Estimated by a model fitted to DFT

Q: What does ML-estimated HSE06 give for an extra, interstitial Si atom paired with a Si_i interstitial in silicon?
A: The charge-conserving binding energy for Si_i(0) + Si_i(0) → Si_i–Si_i(0) is 3.64 eV.

Q: What does ML-estimated HSE06 give for Zr on Hf's site next to interstitial vanadium (V, which isn't a vacancy) in HfO2 [Pca21] (remark: shallow levels aren't counted)?
A: The charge-state transition level (2+/1+) under the CBM is 2.82 eV.

Task: estimate the ML-estimated HSE06 result for the nearest-neighbour pair of Al substituting for B and Nb substituting for B in h-BN [P63/mmc].
Answer: energy lowering upon pairing, Al_B(-1) + Nb_B(-1) → Al_B–Nb_B(-2) 1.17 eV

Task: estimate the surrogate HSE06 result for B at an Al site paired with an extra, interstitial Co atom in wurtzite AlN.
Answer: fixed-charge binding energy for B_Al(0) + Co_i(+2) → B_Al–Co_i(+2) 1.01 eV

Q: What does surrogate HSE06 give for a complex of the F interstitial and the Li_i defect at nearest-neighbour separation in α-quartz SiO2?
A: The pair binding energy at total charge 0 is 1.49 eV.

Task: estimate the ML-predicted HSE06 result for the nearest-neighbour pair of a single Al atom replacing Ga and one Be atom in place of a host Zn atom in InGaZnO4 [P2/m] (an ordered alloy).
Answer: charge-neutral pair binding energy -0.01 eV

Q: What does estimated HSE06 give for La on Ti's site next to Re on Ti's site in rutile (TiO2)?
A: The binding energy with pair and constituents neutral is 2.6 eV.

Task: estimate the ML-predicted r2SCAN result for Zn(N) diffusing via V(N) in TaN (WC-type).
Answer: hopping barrier for long-range diffusion 4.79 eV

Q: What does surrogate HSE06 give for the first-neighbour pair formed by N substituting for O and interstitial K in θ-Al2O3?
A: The energy lowering upon pairing, N_O(0) + K_i(+1) → N_O–K_i(+1) is 0.08 eV.

Task: estimate the surrogate HSE06 result for the first-neighbour pair formed by Si at a site normally held by Sc and I on the O sublattice in bixbyite Sc2O3.
Answer: binding energy (positive if they attract) (between neutral defects) 2.1 eV

Q: What does surrogate HSE06 give for Ti on W's site next to Y on W's site in bulk 2H-WS2 (remark: shallow levels aren't counted)?
A: The ε(-2/-3) referenced to the valence band edge is 1.39 eV.

Q: What does ML-predicted HSE06 give for the Ag_C-As_Si pair in 4H-SiC?
A: The binding energy, neutral complex from neutral partners is 3.02 eV.